Task: estimate the ML-r2SCAN+U result for BaCu₁₄O₈ (space group P3₁21).
Answer: average acoustic velocity 1.47 km s⁻¹

Q: What does ML-r2SCAN+rVV10 give for Ba₃Ca₃InC₆NO₄ (space group Immm)?
A: The average acoustic velocity is 3.22 km s⁻¹.